Calculated results with some random noise added

| Formula | Symmetry | System | Method | Remark | Result |
|---|---|---|---|---|---|
| polar orthorhombic HfO2 | - | H_i defect and the C_O substitutional defect on neighbouring sites | approximate HSE06 | - | transition level above valence band (-1/-3) 5.11 eV |
| InGaZnO4 | P2/m | complex of F on the O site and W at an In site, an ordered alloy | approximate HSE06 | at or just beyond a band edge in HSE06 | E(+2/+1) − E_VBM 3.31 eV |
| beta-Si3N4 | P63/m | substitutional Al on the Si site directly beside Hf occupying one Si site | approximate HSE06 | some electrons of Al_Si–Hf_Si(-3) may be the host's own; some electrons of Hf_Si(-2) may be the host's own | energy lowering upon pairing, Al_Si(-1) + Hf_Si(-2) → Al_Si–Hf_Si(-3) -1.12 eV |
| wurtzite AlN | - | O-on-N substitution in the first coordination shell of the Ge-on-Al substitution | approximate HSE06 | - | binding energy of the complex formed via Ge_Al(-1) + O_N(-1) → Ge_Al–O_N(-2) 1.78 eV |